Surrogate-model predictions for materials that may not exist.

monoclinic La2ScGaO6 (P21/c), point defect V_O | ML-HSE06 (remark: further charges may be stable) | (+1/0) charge transition level above the VBM 3.6 eV